Estimated by a model fitted to DFT

hafnium dioxide [No. 29], As_O-Hf_i associate by estimated hybrid DFT (HSE06) (remark: shallow levels aren't counted) => transition level above valence band (+1/-1) 4.82 eV